# Properties predicted by machine learning for known or invented materials

According to ML-r2SCAN+rVV10, C₆H₈BrNO (space group P2₁/c, #14) has a hole mass of 6.3 m_e.

According to ML-r2SCAN, NbYCa₂O₆ (space group Aea2, #41) has a hole mass of 2.76 m_e.

At the ML-r2SCAN level, CuSrRbH₄ (space group P2₁/m, #11) shows a hole mass of 3.3 m_e.

According to ML-r2SCAN+U+rVV10, Fr2TlCoF6 (space group Immm) has a hole mass of 1.24 m_e.

According to ML-r2SCAN, LiYC₂O₆ (space group R3̄, #148) has a hole mass of 3.7 m_e.

According to ML-r2SCAN, Cu₃In₂S₆O₁₈ (space group P2₁/c, #14) has a hole mass of 14.2 m_e.

At the ML-r2SCAN+rVV10, without spin-orbit coupling, averaged at 300 K, over all directions level, HfTb₂S₅ (space group Pnma, #62) shows a mean hole mass of 0.71 mₑ.

At the ML-r2SCAN level, K₃YP₂O₈ (space group P3̄m1, #164) shows a hole mass of 5.5 m_e.

At the ML-r2SCAN+rVV10 level, PtRbCs₅Te₂ (space group Amm2, #38) shows a hole mass of 3.9 m_e.

At the ML-r2SCAN+rVV10 level, C₈H₂₄F₆N₂Tc (space group R3̄, #148) shows a hole mass of 43 m_e.

At the ML-r2SCAN+rVV10 level, Al₂SeF₄ (space group Cmcm, #63) shows a hole mass of 1.09 m_e.

According to ML-r2SCAN+rVV10, KCaPS4 (space group P21/m) has a hole mass of 1.28 m_e.

At the ML-HSE06 with spin-orbit coupling where it matters, averaged at 300 K, over all directions level, BeAl₃CdSi₂₄Sn₂As₇ (space group I4̄, #82) shows a mean hole mass in HSE06 of 0.40 mₑ.

At the ML-r2SCAN level, Ga₃Zn₂Lu₃O₁₁ (space group P3m1, #156) shows a hole mass of 3.8 m_e.

At the ML-r2SCAN level, PbMg8Si7F48 (space group R-3) shows a hole mass of 28.3 m_e.

At the ML-r2SCAN level, WSO₆ (space group Amm2, #38) shows a hole mass of 3.06 m_e.

According to ML-r2SCAN+U, Mn₃Fe₄P₆O₂₄ (space group P1̄, #2) has a hole mass of 9.6 m_e.

According to ML-r2SCAN+rVV10, Lu₃TeCl₇ (space group P3m1, #156) has a hole mass of 2.73 m_e.

At the ML-r2SCAN level, Sn4GeS5 (space group I4) shows a hole mass of 0.182 m_e.

At the ML-r2SCAN+rVV10 level, MoSnO₄ (space group P2₁3, #198) shows a hole mass of 6.7 m_e.

According to ML-r2SCAN+rVV10, TaRb₃Te₂Se₂ (space group Fmm2, #42) has a hole mass of 1.03 m_e.

At the ML-r2SCAN+U level, AlBi₂PO₆ (space group R3, #146) shows a hole mass of 1.23 m_e.

At the ML-r2SCAN+rVV10 level, Si₄H₄O₂ (space group P1̄, #2) shows a hole mass of 1.06 m_e.

According to ML-r2SCAN+rVV10, AuPdKCl₂F₂ (space group R3̄m, #166) has a hole mass of 1.81 m_e.